Surrogate-model predictions

1. Sc5Si3(10-10) [P63/mcm] with a Ni3C(10-14) [R-3c] overlayer: ML-estimated r2SCAN+rVV10 work of separation 4.34 J m-2